# Machine-learning estimates for possibly hypothetical materials (not calculations)

Ni(111) on TaB(111) (CrB structure)
functional: ML-r2SCAN+rVV10
remark: this method failed a lab check
adhesion work (no more than twice the surface energy of the metal): 4.73 J/m²

Ru-ended RuSi(111) (caesium chloride type)–Sn(100) interface
functional: ML-r2SCAN+rVV10
remark: this method failed a lab check
adhesion work (no more than twice the surface energy of the metal): 1.17 J/m²

YAlO3(010) (orthorhombic perovskite type)–Pb(111) interface
functional: ML-r2SCAN+rVV10
remark: this method failed a lab check
adhesion work (no more than twice the surface energy of the metal): 0.97 J/m²

Al(001) on YTaO4(−111) (M′-fergusonite structure)
functional: ML-r2SCAN+rVV10
remark: this method failed a lab check
adhesion work (no more than twice the surface energy of the metal): 0.86 J/m²